Estimated by a model fitted to DFT

Calculations on the cubic Cu(110)/cubic PrMg2(110) interface with ML-r2SCAN+rVV10 yield a work of separation per unit area of 2.7 J/m². Calculations on R-3m B6As(0001) on Pbcn CaNb2O6(010) with ML-r2SCAN+rVV10 yield a work of separation per unit area of 2.6 J/m². Calculations on the hexagonal Zn(0001)/rhombohedral CdCl2(0001) interface with ML-r2SCAN+rVV10 (remark: this method failed a lab check: work of separation) yield a work of separation per unit area of 0.3 J/m². Calculations on the hexagonal TaSi2(0001)/cubic LaMg(110) interface with ML-r2SCAN+rVV10 yield a work of separation per unit area of 2.8 J/m². With ML-r2SCAN+rVV10, we obtain for the cubic TiC(100)/cubic Ti2C(111) interface a work of separation per unit area of 4.4 J/m². With ML-r2SCAN+rVV10, we obtain for P63/mmc Tb(10-11) on Fd-3m LiZn(110) a work of separation per unit area of 1.9 J/m². Calculations on C2 Ni5Ge3(100) on Fm-3m AgBr(100) with ML-r2SCAN+rVV10 (remark: this method failed a lab check: work of separation) yield a work of separation per unit area of 1.3 J/m². Calculations on the trigonal CaMg2Sb2(0001)/trigonal SrMg2Sb2(0001) interface with ML-r2SCAN+rVV10 yield a work of separation per unit area of 1.3 J/m².